Estimates only: a machine-learned model predicted what each named method would give, and no value below is a calculation or measurement. Some random noise has been added.

With the ML-estimated HSE functional, the binding energy of the complex for neutral defects (positive = bound) for the W–Zn complex (Wᵢ–Znᵢ) in zinc blende SiGe (modeled as an ordered alloy) works out to 1.0 eV.
With exchange and correlation described by ML-estimated HSE, the binding energy (positive if they attract) (between neutral defects) for the N_i–Sn_Ge center in zinc-blende SiGe (alloy with ordered site occupancy) is about 0.08 eV.
The value we adopt for the ML-estimated HSE binding energy (energy cost of separating the pair) for neutral defects of the Co_{Ge}–O_{i} pair in zinc blende SiGe (F-43m, ordered alloy) is about 0.2 eV.
For an interstitial aluminum atom neighboring an interstitial tantalum atom in zincblende Si$_{0.5}$Ge$_{0.5}$ (atomically ordered alloy), the E$_{b}$ (neutral defects, energy released on pairing) expected from ML-estimated HSE is 1.2 eV.
In the ML-estimated HSE description of the complex formed when a single niobium interstitial joins the Al4V cluster in diamond-cubic germanium (No. 227), the incremental binding energy (separate cluster and interstitial minus the combined complex, all neutral) is about 2.9 eV.
The interstitial-to-cluster binding energy obtained with ML-estimated HSE for the defect in α-Ge made by adding a single fluorine interstitial to the SeV complex (remark: all defects neutral) is 1.8 eV.
With ML-estimated HSE, the interstitial-to-cluster binding energy for the Bi4V complex in diamond-cubic germanium (Fd3̄m) with a single sodium interstitial attached (remark: all defects neutral) is 0.8 eV.
The ML-estimated HSE value of the binding energy for neutral pair from neutral constituents (isolated defects minus complex) for the $\mathrm{N_{Si}}$-$\mathrm{Pt_{i}}$ complex in zincblende Si$_{0.5}$Ge$_{0.5}$ (F$\bar{4}$3m, an ordered alloy) is 1.0 eV.
